Estimated by a model fitted to DFT

[ML-estimated HSE06] 4H-SiC in P63mc, Sn substituting for C as a nearest neighbour of a single F atom replacing Si: binding energy of the pair in charge state -1 = 3.1 eV
[ML-predicted HSE06] monoclinic HfO2, Li_Hf-O_i pair: binding energy of the -3 complex = 0.8 eV